Estimates, from a fitted model

# ML-estimated fundamental band gap [electron volts]; ML-estimated formation enthalpy [eV per atom]; ML-estimated thermal conductivity [W/(m K)]; ML-estimated bulk modulus [gigapascals]
KBe2BN3F2 is 6.1 -1.9 4.00 39.0
Bi4Ge1.3Si1.7O12 [#220] is 4.0 -2.0 2.15 72
CsScMo2O3.68Se4.32 [#164] is 1.5 -1.6 1.50 18.9
Nd4GaSbSe9 [#41] is 1.6 -1.6 0.60 55
LaNb2VCoO10 is 1.8 -2.8 1.54 108
Cr5Te8Tl [#12] is 0.19 -0.39 1.19 43.3
C4H3N9Zn6 is 3.8 -0.12 2.69 52
Na2SnBi2Se6 is 1.0 -0.62 0.55 30.8
Ba3Pr2(PS4)4 is 3.4 -1.4 0.91 33.9
Mo0.69W0.31S0.54Se1.46 is 1.7 -0.78 21.2 51
Rb3ScSi2O7 is 5.7 -3.0 1.87 78
P2Te3 is 1.0 0.04 1.65 27.5
Ba0.9Sr0.1H2 is 3.5 -0.62 2.32 30.6
K3HoO3 is 3.9 -2.3 1.81 48.4
LiEu(WS4)2 is 1.4 -1.0 1.73 39.0
HgSeS3 is 2.1 -0.09 0.82 21.4
Ba3Sn0.9Bi2.1S8 is 1.3 -1.3 0.53 42.4
Gd4Si(SeO)4 is 2.0 -2.8 1.54 90
Rb4Ti3Te9 is 0.40 -1.0 0.59 17.9
Cs9Bi7Br30 is 2.6 -1.3 0.234 11.8
K3PrSe8As2 [#15] is 1.7 -1.0 0.65 17.9
K3InP2 is 1.4 -0.52 1.52 22.5
Se2SiO6 is 5.8 -1.6 4.82 39.0
GaSb0.82P0.18 is 0.8 -0.26 7.2 63
La3TlSnSe7 [P63] is 1.8 -1.6 0.55 46.8
Fe2Nd(PO4)3 is 2.6 -2.6 3.73 91
La3InO6 is 4.4 -3.3 3.36 126
Ga0.7La0.3AsO4 is 4.7 -2.1 3.42 97
SrMnSb2O5 [#14] is 2.4 -2.0 1.79 51
MnW0.1Mo0.9N2 is 1.0 -0.60 17.2 223
Li2PdC4O8 is 3.5 -1.5 2.57 27.6
Ce4Se1.2S1.8O4 is 2.0 -3.2 2.71 92